Estimates, from a fitted model

Table. ML-estimated formation energy [eV/atom].
Li3Se2 [P-421m]: -1.26
BiTi: -0.38
Mn2NiS: -0.47
NaH3SeO5 [Cc]: -1.16
CsSb2: -0.42
Au3Nb: -0.11
Ge0.81Sn0.19: 0.02
MnAsRh2: -0.49
Ga1.2Sb0.8Te0.003: -0.16
EuBr3: -2.03
Gd6O: -0.91
BaMn2Se9: -0.70
Zn2CH2O5: -1.53
Pr2Sn2Se7: -1.24
NiTa: -0.26
WPd3: -0.07